* Ba2La7NiSb16 [P21/m, No. 11]: ML-r2SCAN meta-GGA resistivity at 300 K 60 μΩ cm